Rough figures, taken from calculations and perturbed at random

* rhombohedral LaAlO3 (#167), H–H complex (H_i–H_i): approximate HSE06 hybrid DFT (remark: at or just beyond a band edge in HSE06) (0/2-) thermodynamic transition level below the conduction band edge 0.14 eV
* cubic InP (#216), C–Zn complex (C_P–Zn_In): approximate HSE06 hybrid DFT (1-/2-) thermodynamic transition level below the conduction band edge 0.02 eV
* 4H-SiC, C–O complex (C_Si–O_i): approximate HSE06 hybrid DFT (remark: C_Si–O_i(+1) can rearrange into a lower defect; C_Si–O_i can rearrange into a lower defect) donor ionization energy (1+/0) 1.86 eV
* HfSiO4 (#141), O-site vacancy: approximate HSE06 hybrid DFT (2+/0) thermodynamic transition level below the conduction band edge 4.12 eV
* wurtzite AlN (P63mc), Ga on Al's site next to interstitial N: approximate HSE06 hybrid DFT (1-/3-) thermodynamic transition level below the conduction band edge 0.67 eV